crystal  space group  system  functional  ΔE$_{f}$ [eV]
tetragonal Rh$_{2}$Ca$_{4}$Te  I$\bar{4}$2d  neutral vacancy on the tellurium sublattice ($\mathrm{V_{Te}}$), tellurium-rich environment  ML-r²SCAN+rVV10  4.03
tetragonal RuNi$_{2}$Ta  I4/mmm  neutral vacancy on the nickel sublattice ($\mathrm{V_{Ni}}$), nickel-rich environment  ML-DFT (r2SCAN)  2.06
triclinic ordered Sb$_{2}$Te$_{2.25}$S$_{0.75}$  P$\bar{1}$  neutral vacancy on the tellurium sublattice ($\mathrm{V_{Te}}$), tellurium-rich environment  ML-r²SCAN+rVV10  1.24
tetragonal Cu$_{3}$Pd$_{3}$Ge$_{2}$  P$\bar{4}$m2  neutral vacancy on the germanium sublattice ($\mathrm{V_{Ge}}$), germanium-rich environment  ML-DFT (r2SCAN)  0.81
monoclinic Sn$_{3}$O$_{4}$F$_{4}$  C2/c  neutral vacancy on the tin sublattice ($\mathrm{V_{Sn}}$), tin-rich environment  ML-DFT (r2SCAN)  11.69
orthorhombic AlGa$_{3}$Zr$_{3}$  Cmcm  neutral vacancy on the gallium sublattice ($\mathrm{V_{Ga}}$), gallium-rich environment  ML-DFT (r2SCAN)  2.37
tetragonal SiS$_{2}$  P4$_{2}$/nmc  neutral vacancy on the silicon sublattice ($\mathrm{V_{Si}}$), silicon-rich environment  ML-r²SCAN+rVV10  4.14
monoclinic W$_{2}$MnMg$_{2}$TeO$_{12}$  P2/c  neutral vacancy on the oxygen sublattice ($\mathrm{V_{O}}$), oxygen-rich environment  ML-hybrid DFT (HSE06)  2.56
trigonal Ta$_{2}$Mn$_{2}$Zn$_{2}$O$_{9}$  P$\bar{3}$c1  neutral vacancy on the oxygen sublattice ($\mathrm{V_{O}}$), oxygen-rich environment  ML-DFT (r2SCAN)  5.27
tetragonal Ti$_{5}$Te$_{4}$  I4/m  neutral vacancy on the tellurium sublattice ($\mathrm{V_{Te}}$), tellurium-rich environment  ML-DFT (r2SCAN)  3.74
orthorhombic GaMnTa  Pnma  neutral vacancy on the manganese sublattice ($\mathrm{V_{Mn}}$), manganese-rich environment  ML-DFT (r2SCAN)  1.71
triclinic InCd$_{3}$LiS$_{5}$  P1  neutral vacancy on the lithium sublattice ($\mathrm{V_{Li}}$), lithium-rich environment  ML-DFT (r2SCAN)  3.97
orthorhombic FeLiSe$_{2}$  Pna2$_{1}$  neutral vacancy on the lithium sublattice ($\mathrm{V_{Li}}$), lithium-rich environment  ML-DFT (r2SCAN)  3.02
orthorhombic InBiCa$_{2}$S$_{5}$  Cmc2$_{1}$  neutral vacancy on the calcium sublattice ($\mathrm{V_{Ca}}$), calcium-rich environment  ML-r²SCAN+rVV10  6.46
hexagonal Pb$_{2}$Pt$_{3}$Ba  P6/mmm  neutral vacancy on the platinum sublattice ($\mathrm{V_{Pt}}$), platinum-rich environment  ML-DFT (r2SCAN)  0.53
trigonal BiMgCaI  P$\bar{3}$m1  neutral vacancy on the iodine sublattice ($\mathrm{V_{I}}$), iodine-rich environment  ML-r²SCAN+rVV10  3.57